A fitted model's guesses for possibly hypothetical materials (not simulated directly).

## BaIrAgIn₂ in P4/mmm, no. 123
ML-r2SCAN+rVV10 results
transport spin polarization Pt: 18 %

## Fr₃Sr₂MoF₁₁ in Cm, no. 8
ML-r2SCAN+U shifted to the HSE06 gap results
birefringence Δn at long wavelengths: 0.0121

## C14H15Br2NO in P-1
ML-r2SCAN + SOC results
CB spin splitting: 0.0 meV

## TiN(001)/SrF₂(110) (fluorite type) stack
ML-r2SCAN+rVV10 results
remark: this method failed a lab check
min(W_sep, 2γ_metal): 0.63 J m-2

## Ac₂ThS₅ in Pnma, no. 62
ML-r2SCAN meta-GGA results
electron polaron binding energy Ep: 58 meV

## Ni₃Pd₇ in C2/m, no. 12
ML-r2SCAN meta-GGA results
elastic anisotropy (universal index): 0.91

## Sr2SeBr2 in Pmm2
ML-r2SCAN+rVV10 results
volume per atom: 33.2 Å³ per atom

## Al₂O₃ in C2/m, no. 12, vanadium dopant on an aluminum site
ML-HSE06 hybrid DFT results
remark: further charges may be stable
(0/+1) charge transition level below the CBM: 4.48 eV

## Ba₄Ca₂Sc₃Ga₂₇ in P4mm, no. 99
ML-r2SCAN meta-GGA results
optical reflectivity R at 550 nm: 62.0 %

## Ca₂Pd₄ZnSb₃ in P4̄m2, no. 115
ML-r2SCAN meta-GGA results
volume per atom: 21.4 Å³ per atom

## CeGa4PIr2Au4 in P4/mbm
ML-r2SCAN meta-GGA results
largest principal value of ωp: 4.26 eV

## VAl in Cmmm, no. 65
ML-r2SCAN meta-GGA results
min(E_non-FM) − EFM: -153 meV per magnetic atom